crystal; space group; method; ε_inf
Bi2OTe2; R-3m, rhombohedral; ML-HSE06; 16.1